Estimates, from a fitted model

Columns: ML-estimated bulk modulus [GPa]; ML-estimated fusion temperature [K]; ML-estimated Debye temperature θ_D [K]
Fe2.5Ga0.5N1.1: 192, 1440, 482
K9Li3Nd3Ho7O21: 81, 1884, 372
Te2Pt0.9Au0.1: 61, 1267, 198
Y0.99La0.01As0.994P0.006O4: 142, 1900, 487
CsEu(CoAs)4: 46.5, 1386, 234
GdSb0.08Bi1.92IO4: 71, 1444, 253
Hf0.874Zr0.046Se: 122, 2194, 299
Sc0.27Zr0.5F3.73: 30.6, 709, 339
CeTl5Sr2N12O24 (No. 201): 30.1, 660, 216
Be3Al1.99Cr0.01Si6O18: 179, 1918, 806
Al0.8455Ga0.0445Ge2: 66, 785, 327
B0.75Zn0.25N: 277, 1689, 1057
YMo2GeC: 165, 2006, 375
Tb4Br7Si6: 26.4, 1112, 211
Hf4Co3.5Rh3.5Ge6: 190, 1815, 353
LaCaO3: 106, 2173, 404
KCaIO: 32.8, 1289, 228
LuInS2: 49.1, 1510, 221
Mo2Ga2S: 123, 1414, 338
P1.58Sb0.42O3: 20.0, 667, 284
GdCoO3: 177, 2041, 463
Cs0.83Fe1.032Mn0.688Se2: 23.3, 1248, 168
Pr0.75Kr0.25 (Fm-3m): 29.7, 1061, 142
Ti0.2Rh0.8C1.97: 212, 1644, 526
Re0.3Sc0.7: 96, 1682, 275
Nd2Ni2GeO7: 161, 1913, 470
Cu0.91Sb0.09: 125, 1186, 301
Ba2SrF6: 59, 1579, 303
TlAs5: 25.5, 659, 168
Zr1.81Ni2Sn1.19: 146, 1686, 359
BaMn2Al9 (No. 191): 73, 1425, 419
MnCl: 25.6, 928, 231